# Neural-network predictions (not first-principles results)

PbZr0.75Sn0.25O3/NaSbO3 on SrZr0.25Ti0.75O3(001) by an ML model of a dielectric-dependent hybrid+SOC (remark: this method failed a lab check) => conduction-band offset (NaSbO3 minus PbZr0.75Sn0.25O3) -1.74 eV
Cu2ZnGeTe2S2 (Pmn2_1), sulfur-on-tellurium antisite, in the growth that favours it most by ML-r2SCAN with HSE06 band edges (remark: further charges may be stable) => defect formation energy at mid-gap 0.04 eV
Os2N3 (R-3c) by ML-r²SCAN => predicted band gap 0.00 eV
ZrAsHO5(110) surface (Cm) by ML-r2SCAN+U+rVV10 => E_surf 0.79 J/m²
Mg3CdSe4 (C2/m) by ML-r²SCAN => isotropic average of the lattice thermal conductivity tensor at room temperature without isotopic disorder (phonon Boltzmann equation, r2SCAN meta-GGA) 2.35 W/m·K
Pt (001)/TaC (110) by ML-r2SCAN+rVV10 (remark: this method failed a lab check) => ideal work of separation (W_sep) 4.96 J/m²
melt-quenched amorphous SiO2–Ta2O5–La2O3–Y2O3 (68.4 mol% SiO2, 14.5 mol% Ta2O5, 12.5 mol% La2O3, 4.6 mol% Y2O3) by ML-HSE (remark: a learned potential made the glass) => predicted band gap including tail states 5.36 eV
amorphous Ge20Sb33S47 by ML-HSE (remark: a learned potential made the glass) => predicted energy gap excluding band tails 1.85 eV
Ti9N10(131) surface (Cmmm) by an ML model of the study of adsorption in HSE06 (starting from r2SCAN's structures) => S adsorption energy (HSE06) -0.79 eV
BaLa2In6 (P6/mmm) by ML-r²SCAN => predicted band gap 0.00 eV
PrBa2P2(0001) surface (P-3m1) by ML-r²SCAN => work function φ 2.77 eV
Ru solute in Al at 400 K by ML-r²SCAN => segregation free energy at grain boundaries (ΔF_seg) -0.49 eV